| Crystal | Space group | System | Method | Remark | Result |
|---|---|---|---|---|---|
| (0 0 1)-oriented Mn4O7 surface | P-1, triclinic | - | ML-r2SCAN+U+rVV10 | - | ionisation energy 6.07 eV |
| GeSbTe | Imm2, orthorhombic | neutral Ge vacancy, under germanium-rich conditions | ML-r2SCAN+rVV10 | - | defect formation enthalpy ΔHf 0.65 eV |
| junction between Hg0.6875Zn0.1875Cd0.125S0.1875Te0.8125 and CdTe, coherently strained to (001)-oriented CdTe | - | - | ML-HSE06 + spin-orbit coupling | this method failed a lab check | valence band step from CdTe to Hg0.6875Zn0.1875Cd0.125S0.1875Te0.8125 0.31 eV |
| Ti4AgAsPb4O15 | P-1 | at 300 K | ML-DFT-r2SCAN | - | lattice thermal conductivity without isotope scattering 1.14 W/mK |
| FeCu2SiO5 | C2/c, monoclinic | - | ML-r2SCAN+U | - | bulk modulus B0 117 GPa |
| MoSrO4 | I4_1/a, tetragonal | - | ML-GW (G0W0@r2SCAN) | - | predicted VBM–CBM gap 6.24 eV |
| SF8 | C2/m, monoclinic | - | ML-DFT-HSE06 | - | predicted VBM–CBM gap 6.35 eV |
| junction between Hg0.125Cd0.6875Mg0.1875Te and MgSe0.25Te0.75, coherently strained to (001)-oriented CdTe | - | - | ML-HSE06 + spin-orbit coupling | this method failed a lab check | valence band step from MgSe0.25Te0.75 to Hg0.125Cd0.6875Mg0.1875Te 0.60 eV |